At the ML-r²SCAN+rVV10 level, Ba4SrSnGe2Se11 in P-421m (calculated at 300 K) shows a kL (no isotope scattering) of 0.69 W/m·K. According to ML-r²SCAN+U, MnGeTeO6 in P-31c (at 300 K) has a kL (no isotope scattering) of 10.3 W/m·K. At the ML-r²SCAN level, Sr2CdF6 in Immm (calculated at 300 K) shows a kL (no isotope scattering) of 4.3 W/m·K. According to ML-r²SCAN, ZnMoPd2O8 in P2 (calculated at 300 K) has a kL (no isotope scattering) of 7.4 W/m·K. At the ML-r²SCAN level, MgTiO3 in R-3 shows an average lattice thermal conductivity κL at 300 K without isotope scattering (Boltzmann transport equation, r2SCAN) of 11.8 W/m·K. At the ML-r²SCAN level, Na3SmO3 in P21/c (calculated at 300 K) shows a kL (no isotope scattering) of 2.33 W/m·K. At the ML-r²SCAN level, ZnBeSe2 in I-42d (temperature: 300) shows an average lattice thermal conductivity κL at 300 K without isotope scattering (Boltzmann transport equation, r2SCAN) of 19.5 W/m·K. At the ML-r²SCAN+rVV10 level, AgInSnSe4 in I-4 shows an average lattice thermal conductivity κL at 300 K without isotope scattering (Boltzmann transport equation, r2SCAN) of 1.90 W/m·K.